amorphous Sb67Mg33 oxide; ML-r2SCAN meta-GGA (remark: a learned potential made the glass); per-atom formation energy: -2.2 eV per atom
amorphous Sb85Ta15 oxide; ML-r2SCAN meta-GGA (remark: a learned potential made the glass); per-atom formation energy: -1.9 eV per atom
a-Al₀.₆₄Si₀.₃₆O₁.₂₄N₀.₂₉; ML-r2SCAN meta-GGA (remark: a learned potential made the glass); per-atom formation energy: -2.6 eV per atom
a-Se₆₉Si₁₆Sb₁₅; ML-r2SCAN+D3 (remark: a learned potential made the glass); per-atom formation energy: -0.3 eV per atom